Machine-learning estimates, not calculations

4H-SiC, extra, interstitial Ni atom beside Sn substituting for Si by ML-HSE06 -> E_B (neutral) 0.13 eV
wurtzite GaN (P63mc), nearest-neighbour pair of an interstitial N atom and one Sc atom in place of a host Ga atom by ML-estimated HSE06 -> defect-pair binding energy for Sc_Ga(0) + N_i(0) → Sc_Ga–N_i(0) 0.52 eV
wurtzite AlN (P63mc), Mn_Al-Sc_Al complex by ML-predicted HSE06 -> charge-conserving binding energy for Mn_Al(+1) + Sc_Al(0) → Mn_Al–Sc_Al(+1) 0.1 eV
rutile TiO2, nearest-neighbour configuration of the N_O substitutional defect and W on the Ti sublattice by ML-estimated HSE06 -> fixed-charge binding energy (q = +6) -0.23 eV
c-Si, Pd on Si's site next to interstitial Si by surrogate HSE06 -> neutral complex dissociation energy 2.47 eV
α-Al2O3, Si substituting for Al next to the Ni_i defect by estimated HSE06 -> binding energy of the +1 complex 0.4 eV
β-Ga2O3 (C2/m), Hf atom occupying a Ga site next to a Sc atom occupying a Ga site by estimated HSE06 -> binding energy with the Fermi level at mid-gap 0.09 eV
zinc-blende GaAs (F-43m), K occupying one Ga site as a nearest neighbour of one O atom in an interstitial position by estimated HSE06 -> Fermi-level-dependent binding energy at the valence band's top 0.61 eV